Estimated by a model fitted to DFT

formula  symmetry  case  theory  remark  result
zinc-blende GaP  -  nearest-neighbor pair of a Na interstitial and Ni replacing a Ga atom  ML-HSE06  -  binding energy in the neutral charge state 2.36 eV
wurtzite ZnO  -  Al on the Zn sublattice as a nearest neighbour of the P_O substitutional defect  surrogate HSE06  -  binding energy for E_F pinned at the conduction band's bottom 0.59 eV
beta-Ga2O3  -  Te on O's site next to interstitial Be  ML-estimated HSE06  -  energy lowering upon pairing, Te_O(0) + Be_i(+2) → Te_O–Be_i(+2) 0.14 eV
α-Al2O3  -  complex of a Zn_Al substitution and a Na atom at an interstitial site  ML-estimated HSE06  -  charge-conserving binding energy for Zn_Al(-1) + Na_i(+1) → Zn_Al–Na_i(0) 0.71 eV
α-quartz SiO2  -  nearest-neighbor pair of an extra, interstitial O atom and substitutional Cu on the Si sublattice  ML-HSE06  shallow levels aren't counted  transition level for -2/-3 relative to the VBM 5.76 eV
hafnon, HfSiO4  -  W on Hf's site next to Zr on Si's site  estimated HSE06  shallow levels aren't counted  position of the -1/-2 level above the VBM 6.1 eV
GaSb  F-43m  interstitial La atom, q = +3, zinc-blende  ML-estimated r2SCAN  -  migration energy 1.29 eV
4H-SiC  P63mc  In on the C sublattice in the first coordination shell of substitutional O on the C site  ML-HSE06  shallow levels aren't counted  thermodynamic +3/+2 level above the valence band 0.13 eV